Estimated by a model fitted to DFT

[ML-predicted HSE06] polar orthorhombic HfO2, C_Hf-W_Hf pair (remark: shallow levels aren't counted): +1/0 charge-state transition energy above the VBM = 3.64 eV